GaOBr in P21/c, (010) surface, from the bulk band edges; ML-r²SCAN; E_vac − E_VBM: 7.57 eV
KGdMo2O8(001) surface in No. 2, from the bulk band edges; ML-HSE; E_vac − E_VBM: 6.87 eV
TlGa7O12 in P-1, (110) surface, from the bulk band edges; ML-HSE; E_vac − E_VBM: 7.87 eV
ZnAs(100) surface in No. 61, from the bulk band edges; ML-r²SCAN; E_vac − E_VBM: 4.95 eV